Machine-learning estimates, not calculations

dititanium oxide (0001)/Ta2Ni(211) interface | ML-estimated r2SCAN+rVV10 | W_sep: 4.92 J/m^2
Hf5Si3(10-11)/bismuth oxyselenide (103) interface | ML-estimated r2SCAN+rVV10 (remark: this method failed a lab check: work of separation) | W_sep: 2.45 J/m^2
zinc-blende boron nitride (100)/calcium sulfide (100) interface | ML-estimated r2SCAN+rVV10 | W_sep: 0.81 J/m^2
dysprosium(10-11)/Nb2B3(010) interface | ML-estimated r2SCAN+rVV10 | W_sep: 3.25 J/m^2
platinum silicide (011)/dysprosium(10-10) interface | ML-estimated r2SCAN+rVV10 | W_sep: 3.72 J/m^2
rubidium hexachloroplatinate (111)/strontium hydride (100) interface | ML-estimated r2SCAN+rVV10 | W_sep: 0.42 J/m^2
magnesium metavanadate (10-1)/Li2PdO2(001) interface | ML-estimated r2SCAN+rVV10 | W_sep: 0.69 J/m^2
Fm-3m SrO(100) on Fm-3m Cs2PbCl6(100) | ML-estimated r2SCAN+rVV10 | W_sep: 0.24 J/m^2